Neural-network predictions for materials that may not exist (not calculations).

With ML-r2SCAN+rVV10, we obtain for Co(0001) on V-ended V2AlC(0001) (211 MAX structure) (remark: this method failed a lab check) a work of separation of 5.28 J m-2.